Neural-network predictions for possibly hypothetical materials (not first-principles results)

Al4V2O11 in Fm-3m, at 300 K; ML-r²SCAN; four-phonon percentage of the total scattering rate of heat-carrying phonons 10